crystal, symmetry, functional, average volume per atom [Å3/atom]
Rb6CsYZr2As6, Ibam, ML-DFT (r2SCAN), 38.9
Pd2Os5Re3Ca10S30, "P-3, trigonal", ML-r²SCAN+U, 20.9
Ag5Pd6V, "Cmmm, orthorhombic", ML-r²SCAN+rVV10, 15.6
In2Au2MgBa, "P-3m1, trigonal", ML-DFT (r2SCAN), 25.7
Th2MnSrN4, "Cmcm, orthorhombic", ML-DFT (r2SCAN), 16.2
Ca15Si, "P-6m2, hexagonal", ML-DFT (r2SCAN), 40.3
ZnCuTm2, "Pm, monoclinic", ML-DFT (r2SCAN), 21.0
MnPt, R-3m, ML-DFT (r2SCAN), 14.9